trigonal In3Hf2Y3 (P312) | ML-r²SCAN | reflectance trough wavelength: 464 nm
trigonal Au2HfScN (P3m1) | ML-r²SCAN | reflectance trough wavelength: 521 nm
hexagonal NiZnZr4CN (P-6m2) | ML-r²SCAN | reflectance trough wavelength: 526 nm
tetragonal AuBRhIn (P4mm) | ML-r²SCAN | reflectance trough wavelength: 511 nm
tetragonal trinickel silicide (I4/mmm) | ML-r²SCAN | reflectance trough wavelength: 463 nm
Ca2MgGa2 (C2/m) | ML-r²SCAN | reflectance trough wavelength: 473 nm
rhombohedral Hf2PPt24Se21 (R3m) | ML-r²SCAN | reflectance trough wavelength: 515 nm
orthorhombic ZnCo2Sc2 (Immm) | ML-r²SCAN | reflectance trough wavelength: 504 nm